{"compound": "Al2 Ba3 Ga2", "space_group": "Immm", "system": "single Al ↔ Ga site swap, charge: 0", "method": "ML-DFT (r2SCAN)", "energy to exchange two nearby atoms [eV]": 0.1}
{"compound": "Co2 Ge1 Sb1", "space_group": "Fm-3m", "system": "(110)-oriented surface", "method": "an ML model of the study of adsorption in HSE06+D4 (starting from r2SCAN+rVV10's structures)", "adsorption energy of H by HSE06+D4 [eV]": -0.4}
{"compound": "InGaAs (In fraction 0.5625)/InGaAs (In fraction 0.625) on a (110) GaP0.875Sb0.125 substrate", "method": "ML-HSE06 + SOC", "remark": "this method failed a lab check", "electron barrier from the first layer into the second [eV]": -0.1}
{"compound": "Al0.65Si0.21Ta0.14OxNy glass (N/(N+O) = 0.3)", "method": "ML-DFT (r2SCAN)", "remark": "a learned potential made the glass", "static dielectric constant": 10}
{"compound": "Fe21 N6 Pd7", "space_group": "R-3", "method": "ML-DFT (r2SCAN)", "bulk modulus [GPa]": 188}
{"compound": "K7 Li1 O12 Sn8", "space_group": "R32", "system": "(0001)-oriented surface", "method": "ML-DFT (r2SCAN)", "surface energy [J/m²]": 0.4}
{"compound": "Ba1 Ir1 O6 Pt1", "space_group": "P312", "system": "evaluated at temperature T = 300 K", "method": "ML-DFT (r2SCAN)", "isotopically pure lattice thermal conductivity [W/(m K)]": 6}
{"compound": "Ima2 Ba2In2O5(100) on P-3m1 CaMg2N2(0001)", "method": "ML-r2SCAN+rVV10 with HSE06 band edges", "valence offset (film less substrate) [eV]": -0.3}
{"compound": "Si0.125Ge0.875/Si0.09375Ge0.78125Sn0.125 on Si0.25Ge0.75(001)", "method": "ML-HSE06 + SOC", "remark": "this method failed a lab check", "electron barrier from the first layer into the second [eV]": -0.1}
{"compound": "ZnBS2", "space_group": "I-42d", "system": "(110) surface, from the bulk band edges", "method": "ML-DFT (r2SCAN)", "ionization potential [eV]": 5.6}
{"compound": "interface between ScIr and H-terminated diamond(111)", "method": "ML-r2SCAN with HSE06 band edges", "remark": "this method failed a lab check", "electron barrier [eV]": 4.4}
{"compound": "Ge24Se54Te22 glass", "method": "ML-hybrid DFT (HSE06)", "remark": "a learned potential made the glass", "estimated gap without tail states [eV]": 2.0}